Surrogate-model predictions

compound & space group & case & theory & remark & transition level above valence band (+1/0) [eV] \\
\hline
4H-SiC & P63mc & Ni on Si's site next to Si on C's site & estimated HSE06 & shallow levels aren't counted & 0.83 \\